Task: estimate the ML-r2SCAN + spin-orbit coupling result for Cu2USeS2 in C2/m.
Answer: valence-band spin splitting Δ_v 0.0 meV